Estimated by a model fitted to DFT

## orthorhombic Pt2Ge3(100) with a hexagonal Ti2GaC(0001) overlayer
estimated r2SCAN+rVV10 results
work per unit area to separate the interface into two free surfaces: 4.4 J m-2

## Pm-3m YAg(100) on R-3c Ni3C(10-14)
estimated r2SCAN+rVV10 results
work per unit area to separate the interface into two free surfaces: 4.1 J m-2

## hexagonal Pd2Si(11-21) with a tetragonal W5Si3(101) overlayer
estimated r2SCAN+rVV10 results
work per unit area to separate the interface into two free surfaces: 3.8 J m-2

## tetragonal Gd2BiO2(103) with a cubic Au(111) overlayer
estimated r2SCAN+rVV10 results
work per unit area to separate the interface into two free surfaces: 1.4 J m-2

## I41/amd Mo2N(101) on P-3m1 CaI2(0001)
estimated r2SCAN+rVV10 results
remark: this method failed a lab check: work of separation
work per unit area to separate the interface into two free surfaces: 0.4 J m-2

## cubic Si(110) with a cubic YIr2(110) overlayer
estimated r2SCAN+rVV10 results
remark: this method failed a lab check: work of separation
work per unit area to separate the interface into two free surfaces: 4.3 J m-2

## cubic InAs(111)A with a hexagonal Mg(0001) overlayer
estimated r2SCAN+rVV10 results
remark: this method failed a lab check: work of separation
work per unit area to separate the interface into two free surfaces: 1.1 J m-2

## Na(110)–NbC(001) interface
estimated r2SCAN+rVV10 results
remark: this method has passed no lab check, and failed one on pairs that react
reversible work per unit area to separate the interface into two free surfaces: 0.9 J m-2

## Fd-3m LaNi2(110) on Cc Cu2SiS3(010)
estimated r2SCAN+rVV10 results
remark: this method failed a lab check: work of separation
work per unit area to separate the interface into two free surfaces: 2.3 J m-2

## tetragonal OsAl2(001) with a rhombohedral CuInO2(01-12) overlayer
estimated r2SCAN+rVV10 results
work per unit area to separate the interface into two free surfaces: 2.4 J m-2

## rhombohedral NaN3(01-12) with a cubic LaMg3(100) overlayer
estimated r2SCAN+rVV10 results
remark: this method failed a lab check: work of separation
work per unit area to separate the interface into two free surfaces: 0.6 J m-2

## cubic LaRh2(110) with a tetragonal Pd4Se(001) overlayer
estimated r2SCAN+rVV10 results
work per unit area to separate the interface into two free surfaces: 3.9 J m-2